Estimates, from a fitted model

For each compound: ML-estimated refraction index; ML-estimated band gap [eV]; ML-estimated ΔH_f [eV per atom]
CaN2H6Br2 1.69 5.3 -0.9
PdZnS3 3.20 1.4 -0.52
Na2BH4Cl0.75F0.25O4 1.49 6.4 -1.8
SrGe7P10 3.61 1.1 -0.22
Mg0.056Hf0.056Al0.5328Ga0.3552N 2.21 4.5 -1.3
K2Mg2Mo3O12 1.72 4.1 -2.3
Zn2BH3O5 1.63 4.6 -1.7
potassium tetrafluoroiodate(III) 1.46 3.9 -2.0
Nd2Ga4O9 1.95 4.4 -2.8
CaCl1.84Br0.16 (R-3m, rhombohedral) 1.63 7.3 -2.7
Sc2Sr3O5Cl2 (I4/mmm, tetragonal) 1.90 5.3 -3.4
BiFeSeCl4 2.23 1.8 -0.9
CoNb2(H4O3)6 1.65 3.2 -1.3
Ca2K2Se3O12 1.58 4.8 -1.8
Ca1.03Mn0.84Mg0.115Fe0.0142Cr0.0008C2O6 1.69 4.4 -2.2
Nd2SrTi3O10 2.29 3.3 -3.5